Rough figures, taken from calculations and perturbed at random.

The approximate r2SCAN prediction for the vacancy formation energy of the Mg–vacancy pair moving on the Cu sublattice in fcc Cu is about 1.0 eV.
Our approximate r2SCAN estimate of the vacancy formation energy for the Ru–vacancy pair moving on the Mo sublattice in bcc Mo is about 3.41 eV.
For a system consisting of the Ru–vacancy pair moving on the Ir sublattice in fcc Ir, the approximate r2SCAN vacancy formation energy is about 1.47 eV.
With approximate r2SCAN, the vacancy formation energy for the Mg–vacancy pair moving on the Al sublattice in fcc Al is 0.51 eV.
Turning to the Mn–vacancy pair moving on the Ag sublattice in fcc Ag, the approximate r2SCAN vacancy formation energy amounts to 0.47 eV.
According to approximate r2SCAN, the vacancy formation energy for the Ta–vacancy pair moving on the Mo sublattice in bcc Mo equals 3.07 eV.
The approximate r2SCAN prediction for the vacancy formation energy of the Pd–vacancy pair moving on the Ir sublattice in fcc Ir is about 1.3 eV.
[approximate r2SCAN] The vacancy formation energy for Mn migration by the vacancy mechanism in Rh (Fm-3m, fcc, on Rh's site, paired with a vacancy of Rh) is 1.43 eV.
Modelling the Cu–vacancy pair moving on the Nb sublattice in bcc Nb with approximate r2SCAN, one finds that the vacancy formation energy is about 2.95 eV.
The vacancy formation energy obtained with approximate r2SCAN for the Nb–vacancy pair moving on the Au sublattice in fcc Au is about 0.29 eV.
The approximate r2SCAN value of the vacancy formation energy for the Co–vacancy pair moving on the Ru sublattice in hcp Ru is 2.87 eV.
The predicted vacancy formation energy for the Ge–vacancy pair moving on the Mo sublattice in bcc Mo, using approximate r2SCAN, is about 2.74 eV.
In this work, the vacancy formation energy for the Zr–vacancy pair moving on the Ni sublattice in fcc Ni at the approximate r2SCAN level is 1.90 eV.
The predicted vacancy formation energy for the Cr–vacancy pair moving on the Rh sublattice in fcc Rh, using approximate r2SCAN, is 1.7 eV.
